# Neural-network predictions (not first-principles results)

ML-r2SCAN+rVV10 predicts that Na2FeSn2Se6 in C2/m has an estimated min. direct gap (incl. SOC) of 0.59 eV.